Task: estimate the ML-PBEsol result for the BiGa2In4(221) surface (Cmmm, no. 65).
Answer: workfunction 4.03 eV

Q: What does ML-r2SCAN give for the Co2In4La3(0001) surface (P-6, no. 174)?
A: The workfunction is 3.17 eV.

Q: What does ML-r2SCAN give for the O8Th6Y3(0001) surface (P-31m, no. 162)?
A: The workfunction is 3.17 eV.

Q: What does ML-r2SCAN give for the Nb6PdSeTa(001) surface (P4/nmm, no. 129)?
A: The workfunction is 4.17 eV.

Q: What does ML-r2SCAN give for the (011) surface of ZrPdCu2 (Pmmn)?
A: The workfunction is 4.39 eV.

Q: What does ML-r2SCAN give for the Ag2BaCa6(20-1) surface (C2/m, no. 12)?
A: The workfunction is 2.73 eV.

Q: What does ML-r2SCAN give for the Tc2V(0001) surface (P6_3/mmc, no. 194)?
A: The workfunction is 4.17 eV.

Q: What does ML-r2SCAN give for the CuIr3Ni3Sn(110) surface (Cmcm, no. 63)?
A: The workfunction is 4.80 eV.